Crystal, Space group, Theory, Result
FeS₂Zn, "I4̄2d, #122", ML-r²SCAN, Curie–Weiss temperature -501 K
BaNi₂Y₂, "P4/mbm, #127", ML-r²SCAN, imaginary part of the dielectric function at 633 nm 19.2